Estimated by a model fitted to DFT

surrogate HSE06 run on monoclinic HfO2, complex of Cd in place of one Hf atom and Zr on the Hf site finished: binding energy of the pair in charge state -2 = 0.07 eV